ML estimates for possibly hypothetical materials (not simulated directly):

Q: What does ML-r2SCAN+rVV10 give for amorphous Hf0.77Si0.13Sc0.1O1.95 (remark: a learned potential made the glass)?
A: The density ρ is 8.10 g/cc.

Q: What does ML-r2SCAN+rVV10 give for amorphous Ga0.2Ge0.37Te0.18S0.25 (remark: a learned potential made the glass)?
A: The density ρ is 4.65 g/cc.

Task: estimate the ML-r2SCAN+rVV10 result for amorphous 66.3SiO2·14.3Ta2O5·19.4ZrO2 (remark: a learned potential made the glass).
Answer: density ρ 4.05 g/cc

Q: What does ML-r2SCAN+rVV10 give for amorphous Hf73Si22Ta5 oxide (remark: a learned potential made the glass)?
A: The density ρ is 7.75 g/cc.

Q: What does ML-r²SCAN give for amorphous W48B40Ni12 (remark: a learned potential made the glass)?
A: The density ρ is 14.64 g/cc.

Task: estimate the ML-r2SCAN+rVV10 result for amorphous Zr0.85Mg0.08La0.07O1.89 (remark: a learned potential made the glass).
Answer: density ρ 5.45 g/cc

Task: estimate the ML-r²SCAN result for Fe61Nb22Zr7P10 metallic glass (remark: a learned potential made the glass).
Answer: density ρ 7.61 g/cc

Task: estimate the ML-r2SCAN+rVV10 result for amorphous Ba0.55Al0.31P0.14O1.365 (remark: a learned potential made the glass).
Answer: density ρ 4.59 g/cc

Q: What does ML-r2SCAN+rVV10 give for amorphous hafnium scandium oxynitride (Sc/(Hf+Sc) = 0.42, N/(N+O) = 0.5) (remark: a learned potential made the glass)?
A: The density ρ is 7.65 g/cc.

Task: estimate the ML-r2SCAN+rVV10 result for amorphous Al65Zr20Te15 oxide (remark: a learned potential made the glass).
Answer: density ρ 4.20 g/cc

Task: estimate the ML-r2SCAN+rVV10 result for amorphous zirconium aluminum oxynitride (Al/(Zr+Al) = 0.07, N/(N+O) = 0.26) (remark: a learned potential made the glass).
Answer: density ρ 5.44 g/cc

Task: estimate the ML-r2SCAN+rVV10 result for amorphous W0.79Si0.21O2.79 (remark: a learned potential made the glass).
Answer: density ρ 4.82 g/cc

Task: estimate the ML-r2SCAN+rVV10 result for amorphous Zn78Ta13Si9 oxide (remark: a learned potential made the glass).
Answer: density ρ 5.85 g/cc

Task: estimate the ML-r2SCAN+rVV10 result for amorphous Sn54Ga32Zn14 oxide (remark: a learned potential made the glass).
Answer: density ρ 6.16 g/cc

Q: What does ML-r²SCAN give for amorphous Y0.42Fe0.25W0.19Al0.14 (remark: a learned potential made the glass)?
A: The density ρ is 6.87 g/cc.

Q: What does ML-r2SCAN+rVV10 give for amorphous Hf0.5Ti0.38Si0.12O2 (remark: a learned potential made the glass)?
A: The density ρ is 6.58 g/cc.